# Neural-network predictions for possibly hypothetical materials (not calculations)

We ran ML-r2SCAN meta-GGA on NaBi3O4At2(010) in Amm2, #38 and found that its IP is 5.6 eV.
When the (100) surface of C7H8O3S in P212121 is calculated with ML-r2SCAN meta-GGA, the IP is 5.6 eV.
When ZnTa2N4(11-20) in R-3, #148 is calculated with ML-r2SCAN+rVV10, the IP is 5.3 eV.
When CuGaSiSe4(100) in I-4, #82 is calculated with ML-r2SCAN meta-GGA, the IP is 5.7 eV.
We ran ML-r2SCAN meta-GGA on C10H4Ba2O9(001) in C2/c, #15 and found that its IP is 5.6 eV.
We ran ML-r2SCAN meta-GGA on Tl6TeO6(21-34) in R-3, #148 and found that its IP is 4.8 eV.
We ran ML-r2SCAN meta-GGA on the (110) surface of CaAl2TiO6 in C2/c and found that its IP is 7.0 eV.
We ran ML-r2SCAN meta-GGA on a (111) slab of BaYO(BO3) in Pmma, #51 and found that its IP is 4.8 eV.
When Mg2In2O5(010) in Ima2, #46 is calculated with ML-r2SCAN+rVV10, the IP is 6.4 eV.
When CuSb(PO4)2(20-1) in C2/m, #12 is calculated with ML-r2SCAN meta-GGA, the IP is 6.4 eV.
We ran ML-r2SCAN+rVV10 on lanthanum sulfide iodide(110) in I-43m, #217 and found that its IP is 6.2 eV.
When KSc(SO4)2(131) in C2/m, #12 is calculated with ML-r2SCAN meta-GGA, the IP is 7.6 eV.
When the (110) surface of AgYO2 in Pca21 is calculated with ML-r2SCAN+rVV10, the IP is 4.9 eV.
When Ag4SiSe4(110) in P2221, #17 is calculated with ML-r2SCAN meta-GGA, the IP is 5.4 eV.
When Ag3AlSnS5(001) in P21, #4 is calculated with ML-r2SCAN meta-GGA, the IP is 5.9 eV.
When Hg3WO6(10-10) in P63, #173 is calculated with ML-r2SCAN+rVV10, the IP is 7.0 eV.
When Li4MoO5(001) in P-1, #2 is calculated with ML-r2SCAN meta-GGA, the IP is 5.7 eV.
When Ca2Pt3O8(10-17) in R-3m, #166 is calculated with ML-r2SCAN meta-GGA, the IP is 4.8 eV.
When ordered GaAs0.2P0.8(210) in Cmc21, #36 is calculated with ML-r2SCAN+rVV10, the IP is 5.5 eV.
We ran ML-r2SCAN meta-GGA on PtGeN2(100) in Pna21, #33 and found that its IP is 5.2 eV.
We ran ML-r2SCAN+rVV10 on the (10-14) surface of CaPbTe2 in R-3m and found that its IP is 4.8 eV.
We ran ML-r2SCAN+rVV10 on Li8YB3O10(11-1) in C2/c, #15 and found that its IP is 5.0 eV.
When CaCdCu(SO4)F4(100) in I-4m2, #119 is calculated with ML-r2SCAN meta-GGA, the IP is 7.4 eV.
When iron phosphate(1-12) in P-1, #2 is calculated with ML-r2SCAN+U, the IP is 7.8 eV.